Estimates for ideal, clean interfaces

Formula & Method & Remark & Result \\
\hline
Pm-3n Cr3Si(100) on P4/nmm InBi(001) & estimated r2SCAN+rVV10 & - & work of interfacial separation 1.89 J/m^2 \\
film of Cu3Al(100) on 4H SiC(10-10) & estimated r2SCAN+rVV10 & this method failed a lab check: work of separation & work of interfacial separation 2.76 J/m^2 \\
ZnO(11−20) with a Sb(0001) overlayer & estimated r2SCAN+rVV10 & this method failed a lab check: a work of adhesion's change between two substrates & work of separation (WoS) 0.55 J/m^2 \\
film of CoPt(001) on Nb5Se4(110) & estimated r2SCAN+rVV10 & - & work of interfacial separation 2.56 J/m^2 \\
film of CoGa(110) on V3S(110) & estimated r2SCAN+rVV10 & - & work of interfacial separation 3.07 J/m^2 \\
film of Au(111) on Ba2ZnO3(001) & estimated r2SCAN+rVV10 & this method failed a lab check: work of separation & work of interfacial separation 0.93 J/m^2 \\
film of Hf(10-11) on BP(111)B & estimated r2SCAN+rVV10 & this method failed a lab check: work of separation & work of interfacial separation 4.1 J/m^2 \\
Imma MgB7(001) on R-3m NiCl2(0001) & estimated r2SCAN+rVV10 & - & work of interfacial separation 0.39 J/m^2 \\
film of Si(110) on BaAu2O4(112) & estimated r2SCAN+rVV10 & - & work of interfacial separation 4.32 J/m^2 \\
film of ScPt3(110) on AgInO2(01-12) & estimated r2SCAN+rVV10 & this method failed a lab check: work of separation & work of interfacial separation 1.9 J/m^2 \\
film of Ta2C(01-11) on SrAgP(10-10) & estimated r2SCAN+rVV10 & this method failed a lab check: work of separation & work of interfacial separation 1.09 J/m^2 \\
P21/m Nb2Se3(10-1) on Pm-3n V3Sb(100) & estimated r2SCAN+rVV10 & - & work of interfacial separation 1.85 J/m^2 \\